These calculated values have been blurred a little, so none is exact

Within approximate DFT-HSE06, the (C_{O}–F_{i}) defect complex in monoclinic HfO2 (space group P2_1/c) (remark: C_O–F_i can rearrange into a lower defect; F_i can rearrange into a lower defect) is found to have an E_b ((C_{O}-F_{i}) (q = -3) from C_{O} (q = -2) + F_{i} (q = -1), energy released on pairing) of -0.35 eV.